{"compound": "a-Al2O3 with a largely disordered Hf3Be metal gate", "method": "ML-r2SCAN", "remark": "a learned potential made the glass", "work of adhesion W_ad for rigid separation [J m-2]": 4.23}
{"compound": "Tc3Pt on amorphous HfO2", "method": "ML-r2SCAN", "remark": "a learned potential made the glass", "work of adhesion W_ad for rigid separation [J m-2]": 2.38}
{"compound": "a-ZrO2 with a Tc3Tl metal gate", "method": "ML-r2SCAN", "remark": "a learned potential made the glass", "work of adhesion W_ad for rigid separation [J m-2]": 0.71}
{"compound": "largely disordered LuIr on amorphous HfO2", "method": "ML-r2SCAN", "remark": "a learned potential made the glass", "work of adhesion W_ad for rigid separation [J m-2]": 4.35}
{"compound": "a-Al2O3 with a crystalline AlV metal gate", "method": "ML-r2SCAN", "remark": "a learned potential made the glass", "work of adhesion W_ad for rigid separation [J m-2]": 1.97}
{"compound": "a-ZrO2 with an Ir3Rh metal gate", "method": "ML-r2SCAN", "remark": "a learned potential made the glass", "work of adhesion W_ad for rigid separation [J m-2]": 1.84}
{"compound": "a-SiO2 with a VPt metal gate", "method": "ML-r2SCAN", "remark": "a learned potential made the glass", "work of adhesion W_ad for rigid separation [J m-2]": 1.17}
{"compound": "a-ZrO2 with a largely disordered Al3Ru metal gate", "method": "ML-r2SCAN", "remark": "a learned potential made the glass", "work of adhesion W_ad for rigid separation [J m-2]": 2.60}